Properties predicted by machine learning:

- orthorhombic Yb<sub>3</sub>Co<sub>4</sub>Ag<sub>4</sub> (Immm), silver–cobalt anti-site defect pair, charge: 0: ML-DFT-r2SCAN formation energy of a close antisite pair -0.06 eV
- Lu2Al3Zn15In5N20 (Pnma): ML-r²SCANh ε<sub>s</sub> 19.1
- orthorhombic Ba<sub>3</sub>HgIn (Cmcm): ML-r²SCAN+rVV10 B<sub>0</sub> 18.9 GPa
- Rb2Ag2PaTe4 (C2/m): ML-GW (G₀W₀@r²SCAN) predicted E<sub>gap</sub> 1.39 eV
- ZnAs<sub>2</sub>(010) (P2<sub>1</sub>/c) on top of CuBSe<sub>2</sub>(101) (I-42d): ML-r²SCAN+rVV10 with HSE06 band edges VBO (ZnAs<sub>2</sub> − CuBSe<sub>2</sub>) 0.27 eV
- Pm-3m TiIr3(111) on Pm-3m ScPd3(111): ML-r²SCAN+rVV10 (remark: this method failed a lab check) work of separation (WoS) 4.76 J/m2
- interface of K<sub>0.5</sub>Ag<sub>0.5</sub>Nb<sub>0.75</sub>Sb<sub>0.25</sub>O<sub>3</sub> with BiSc<sub>0.75</sub>Al<sub>0.25</sub>O<sub>3</sub>, pseudomorphic on KNbO<sub>3</sub>(001): an ML model of a dielectric-dependent hybrid with spin–orbit coupling (remark: this method failed a lab check) VBO (K<sub>0.5</sub>Ag<sub>0.5</sub>Nb<sub>0.75</sub>Sb<sub>0.25</sub>O<sub>3</sub> − BiAl<sub>0.25</sub>Sc<sub>0.75</sub>O<sub>3</sub>) -0.73 eV
- monoclinic As<sub>2</sub>Se<sub>3</sub> (C2/m), O-for-As substitution: ML-r²SCAN+rVV10 with HSE06 band edges (remark: further charges may be stable) donor level (+1/0) above E<sub>v</sub> 0.26 eV
- Fm-3m K2Pt(111) on F-43m BeS(110): ML-r²SCAN+rVV10 with HSE06 band edges VBO (K<sub>2</sub>Pt − BeS) 3.50 eV
- GeSe(001) (Pnma) on top of Mg<sub>2</sub>Ge(110) (Fm-3m): ML-r²SCAN+rVV10 with HSE06 band edges VBO (GeSe − Mg<sub>2</sub>Ge) -0.53 eV
- MnTiGeO5 (Pnnm): ML-HSE06, on the structure from r²SCAN+U high-frequency dielectric constant ε<sub>∞</sub> 3.85
- P6/mmm LaCu2(0001) on I41/amd WB(001), fit 2: ML-r²SCAN+rVV10 (remark: this method failed a lab check) work of separation (WoS) 3.26 J/m2